Machine-learning estimates, not calculations

Task: estimate the ML-r2SCAN+rVV10 result for C2/m TaAs2(20-1) on P4/mmm K2PtCl4(001) (remark: this method failed a lab check: work of separation).
Answer: work of separation 0.23 J/m²

Q: What does ML-r2SCAN+rVV10 give for Fm-3m PtSn2(110) on I4/mmm TiAl3(001)?
A: The work of separation is 2.34 J/m².

Task: estimate the ML-r2SCAN+rVV10 result for a film of Pm-3m ZrRh₃(100) on Pm-3m Cu₃Au(110).
Answer: work of separation 3.87 J/m²

Q: What does ML-r2SCAN+rVV10 give for a film of P6₃/mmc Ta₂AlC(0001) on P6₃/mmc Ti₂AlN(0001)?
A: The work of separation is 6.21 J/m².

Q: What does ML-r2SCAN+rVV10 give for a film of P6₃/mmc Pt₂B(10-10) on I4₁/amd TbPO₄(110) (remark: this method failed a lab check: work of separation)?
A: The work of separation is 1.11 J/m².

Q: What does ML-r2SCAN+rVV10 give for Pnma ThSe2(101) on Pnma GeSe(100)?
A: The work of separation is 0.29 J/m².

Task: estimate the ML-r2SCAN+rVV10 result for C2/c Ta6S(001) on P4/mbm Hf3Ge2(110).
Answer: work of separation 4.35 J/m²

Q: What does ML-r2SCAN+rVV10 give for a film of Immm Sr₂PdO₃(101) on Fm-3m CaF₂(111)?
A: The work of separation is 0.67 J/m².

Task: estimate the ML-r2SCAN+rVV10 result for Im-3m Cr(110) on Fm-3m Rh(100).
Answer: work of separation 5.55 J/m²

Q: What does ML-r2SCAN+rVV10 give for a film of Fm-3m Co₂FeSi(110) on Immm Li₂PdO₂(001) (remark: this method failed a lab check: work of separation)?
A: The work of separation is 1.13 J/m².

Task: estimate the ML-r2SCAN+rVV10 result for a film of P4/mmm Ba₂Nb₅O₉(001) on Im-3m Fe(110).
Answer: work of separation 2.06 J/m²

Q: What does ML-r2SCAN+rVV10 give for Fm-3m CrN(100) on I-42d AgAlS2(101)?
A: The work of separation is 1.36 J/m².